Estimated by a model fitted to DFT

Crystal; Functional; Remark; Result
Pm-3m TaIr3(100) on P42/mnm IrO2(110); surrogate r2SCAN+rVV10; -; work of separation (WoS) 4.19 J/m2
Pm-3m TmTl(111) on P63/mmc V2GaC(0001); surrogate r2SCAN+rVV10; -; work of separation (WoS) 2.97 J/m2
Fd-3m Ca2Ta2O7 (100) covered by I222 Ag2BaSnSe4 (001); surrogate r2SCAN+rVV10; -; work of separation (WoS) 1.01 J/m2
P63/mmc Tl (10-10) covered by P42/nmc Nb4O5 (201); surrogate r2SCAN+rVV10; -; work of separation (WoS) 0.95 J/m2
I41/amd ScPO4 (100) covered by P63/mmc Ti2AlN (10-10); surrogate r2SCAN+rVV10; this method failed a lab check: work of separation; work of separation (WoS) 0.65 J/m2
Im-3m Li (100) covered by P63/mmc AuSn (10-10); surrogate r2SCAN+rVV10; -; work of separation (WoS) 2.05 J/m2
Pm-3m AuZn (100) covered by P63/mmc TiSe (10-10); surrogate r2SCAN+rVV10; -; work of separation (WoS) 1.3 J/m2
I4/mcm CuAl2 (101) covered by P63/mmc Cr2AlC (0001); surrogate r2SCAN+rVV10; -; work of separation (WoS) 4.12 J/m2
CoAl(110) on GaPO4(01−12) (berlinite structure); surrogate r2SCAN+rVV10; this method failed a lab check: a work of adhesion's change between two substrates; interfacial cleavage energy 1.24 J/m2
Im-3m W (110) covered by Im-3m K (110); surrogate r2SCAN+rVV10; -; work of separation (WoS) 1.16 J/m2
I4/mmm Ba2ZnN2 (101) covered by P-3m1 Hf2N2S (0001); surrogate r2SCAN+rVV10; -; work of separation (WoS) 0.64 J/m2
Pm-3n V3Ge (111) covered by Fm-3m Ag (111); surrogate r2SCAN+rVV10; -; work of separation (WoS) 2.51 J/m2
Pm-3m HoMg (110) covered by P-62m TaN (10-10); surrogate r2SCAN+rVV10; -; work of separation (WoS) 3.78 J/m2
Pnma Sn2S3 (001) covered by Pm-3m FeCo (110); surrogate r2SCAN+rVV10; this method failed a lab check: work of separation; work of separation (WoS) 1.7 J/m2
Im-3m K(110) on Fm-3m DyH2(111); surrogate r2SCAN+rVV10; -; work of separation (WoS) 0.49 J/m2
P63/m Ti3Se4 (10-10) covered by I4/mcm Ni2B (110); surrogate r2SCAN+rVV10; -; work of separation (WoS) 2.24 J/m2
Pmn21 AgCd2GaS4 (100) covered by Cmcm Zr3AlN (021); surrogate r2SCAN+rVV10; this method failed a lab check: work of separation; work of separation (WoS) 2.38 J/m2
Pm-3m HoHg (111) covered by Pm-3m Ti3AlC (111); surrogate r2SCAN+rVV10; -; work of separation (WoS) 2.93 J/m2
Ca (001)–ScN (001) interface; surrogate r2SCAN+rVV10; this method failed its lab check; interfacial cleavage energy 0.98 J/m2
R-3m RbLuO2 (0001) covered by I41/a BaMoO4 (101); surrogate r2SCAN+rVV10; -; work of separation (WoS) 0.48 J/m2
Imma NiFe2O4(100) [spinel (110)] on Pnma LaYO3(100); surrogate r2SCAN+rVV10; -; work of separation (WoS) 2.77 J/m2
R-3m BaSiF6 (11-20) covered by P63/mmc GaS (0001); surrogate r2SCAN+rVV10; -; work of separation (WoS) 0.21 J/m2
P63mc PbI2 (0001) covered by Pm-3m ScF3 (110); surrogate r2SCAN+rVV10; -; work of separation (WoS) 0.17 J/m2
R-3m Bi2Te3 (0001) covered by P6/mmm HfB2 (10-11); surrogate r2SCAN+rVV10; this method failed a lab check: work of separation; work of separation (WoS) 0.97 J/m2
Fm-3m Co(110) on P21/c Pt5Se4(001); surrogate r2SCAN+rVV10; -; work of separation (WoS) 2.23 J/m2
Zn(0001) on Ti-ended CaTiO3(010) (orthorhombic perovskite structure); surrogate r2SCAN+rVV10; this method failed a lab check: a work of adhesion's change between two substrates; interfacial cleavage energy 0.7 J/m2
R-3c ZnCO3 (10-14) covered by P6/mmm La10Si8O3 (10-10); surrogate r2SCAN+rVV10; this method failed a lab check: work of separation; work of separation (WoS) 1.19 J/m2
I4/mmm Hf3Te2 (001) covered by Im-3m Na (100); surrogate r2SCAN+rVV10; -; work of separation (WoS) 0.5 J/m2
I4/mmm In(110) on P4/mcc TaTe4(110); surrogate r2SCAN+rVV10; -; work of separation (WoS) 0.59 J/m2
I41/amd Sn(110) on R3m Sb2TeSe2(0001); surrogate r2SCAN+rVV10; this method failed a lab check: work of separation; work of separation (WoS) 0.36 J/m2
I4/m CsAgO(110) on Fm-3m CsH(100); surrogate r2SCAN+rVV10; -; work of separation (WoS) 0.34 J/m2
P6/mmm NdGa2 (10-11) covered by P63/mmc Nb2GaC (0001); surrogate r2SCAN+rVV10; -; work of separation (WoS) 3.38 J/m2